Properties predicted by machine learning for known or invented materials (not calculations).

ML-r2SCAN gives hexagonal TbBAl (No. 189) a bulk modulus of 108 GPa.